These calculated values have been blurred a little, so none is exact

According to approximate r²SCAN, Li_i diffusion in molybdenum disulfide (P63/mmc, No. 194) (bulk 2H, q=+1) has a migration energy in the (0 0 1) plane of 1.25 eV.
According to approximate r²SCAN, Co-vacancy-assisted migration of Co-site Sn in cobalt (P63/mmc, No. 194) (hcp) has an energy barrier for three-dimensional migration of 1.06 eV.